formula & space group & method & B$_{0}$ [GPa] \\
\hline
K3TaF8 & C2/c & ML-r2SCAN meta-GGA & 33 \\
BeBrF & P21/c & ML-r2SCAN+rVV10 & 14 \\
Ba2CoRhZn & Imm2 & ML-r2SCAN meta-GGA & 41 \\
monoclinic SrMoC$_{2}$O$_{4}$Si$_{2}$H$_{8}$ & No. 14 & ML-r2SCAN+rVV10 & 39 \\